TiN(100)–monolayer PtSe₂ interface
functional: ML-r2SCAN+rVV10
unrelaxed work of separation W_sep: 1.0 J m-2